Nb3Al on amorphous HfO2 by ML-r²SCAN (remark: a learned potential made the glass) → unrelaxed work of separation 2.47 J/m2
Al-Sc compound Al<sub>5</sub>Sc<sub>13</sub> (space group Cmmm) by ML-r²SCAN → predicted bandgap energy 0.00 eV
Ho<sub>12</sub>MgSb<sub>10</sub>Rh (space group P4/nmm) by ML-PBEsol + SOC → electron-phonon resistivity at 300 K 45.1 μΩ cm
melt-quenched amorphous Sn<sub>0.34</sub>Zn<sub>0.3</sub>Ga<sub>0.27</sub>La<sub>0.09</sub>O<sub>1.52</sub> by ML-r²SCAN with HSE06's shift (remark: a learned potential made the glass; this method failed a lab check) → predicted optical gap E<sub>opt</sub> from Tauc extrapolation 2.76 eV
sodium tantalate/strontium zirconate interface, strained to Ba<sub>0.5</sub>Pb<sub>0.5</sub>TiO<sub>3</sub> (001) by an ML model of a dielectric-dependent hybrid + SOC (remark: this method failed a lab check) → ΔE<sub>c</sub> (second layer relative to the first layer) 1.45 eV
film of sodium on CdZnTe<sub>2</sub>(001) by ML-r²SCAN → interface energy -2.60 J/m2
Ti-V-Mo-Ir compound Ti<sub>3</sub>V<sub>5</sub>MoIr<sub>18</sub> (space group P4/mmm) by ML-r²SCAN → bulk modulus B 322 GPa
melt-quenched amorphous Se<sub>0.92</sub>S<sub>0.08</sub> by ML-r²SCAN+D3 (remark: a learned potential made the glass) → formation energy 0.08 eV per atom
Y<sub>3</sub>Te<sub>2</sub>As<sub>3</sub>S<sub>2</sub> (space group C2/m) by ML-r²SCAN+rVV10 → bulk modulus B 62 GPa
Hg5O4S (space group I-4m2) by ML-DD-r²SCANH with spin-orbit coupling → predicted bandgap energy 0.32 eV
MnBaAs2O7 (space group P21/c), (10-4) surface by ML-r²SCAN → valence band maximum below the vacuum level 4.96 eV
barium chromium tantalum oxide (Ba<sub>2</sub>CrTaO<sub>6</sub>) (space group P6<sub>3</sub>/mmc) by ML-r²SCAN+U and HSE06 → high-frequency dielectric constant 4.59
Ca<sub>3</sub>HfGe<sub>2</sub>N<sub>6</sub> (space group C2/m), interstitial hydrogen (H<sub>i</sub>) by ML-HSE (remark: further charges may be stable) → (0/+) charge transition level above the VBM 2.48 eV
amorphous Ga49Zr44Ti7 oxide by ML-r²SCAN (remark: a learned potential made the glass) → ε(0) 17.5
melt-quenched amorphous Lu<sub>0.47</sub>Al<sub>0.39</sub>P<sub>0.14</sub>O<sub>1.64</sub> by ML-r²SCAN+rVV10 (remark: a learned potential made the glass) → ρ 6.12 g/cc
Pm-3m CsPbCl3(100) on P63mc GaN(11-20) by ML-r²SCAN+rVV10 (remark: this method failed a lab check) → work of separation W<sub>sep</sub> 0.92 J/m2